Estimates from a network trained on simulations for real and hypothetical materials (not calculations).

compound  space group  functional  hydrostatic bulk modulus [GPa]
monoclinic Na2Zr2O5  P21/c  ML-DFT (r2SCAN)  97
tetragonal Y4Cr3Au  P4/mmm  ML-DFT (r2SCAN)  65
orthorhombic Y3As5O12  I212121  ML-DFT (r2SCAN)  69
Y3Sn2  I4/mcm  ML-DFT (r2SCAN)  63
cubic La4InSn12  Im-3m  ML-DFT (r2SCAN)  57
trigonal Ni2Ag3Ga  P3  ML-DFT (r2SCAN)  127
Tl2PtF6  P-3m1  ML-DFT (r2SCAN)  36
monoclinic Sr2ScNiAs4  Cm  ML-r2SCAN+rVV10  60
orthorhombic Ta5SnRh6  Immm  ML-DFT (r2SCAN)  241
tetragonal Mg2CuAl3Ga4  P-4m2  ML-DFT (r2SCAN)  71
monoclinic Al4LaSb2Te  P2/m  ML-r2SCAN+rVV10  55
orthorhombic Pb3GeS4  Pmn21  ML-r2SCAN+rVV10  33
tetragonal CaFe27P2Ir7  I-4m2  ML-DFT (r2SCAN)  175
tetragonal ZrPdGa  I4mm  ML-DFT (r2SCAN)  143
orthorhombic Y4CoAl3  Pmm2  ML-DFT (r2SCAN)  62
orthorhombic Ra2BiO4  Pbam  ML-DFT (r2SCAN)  79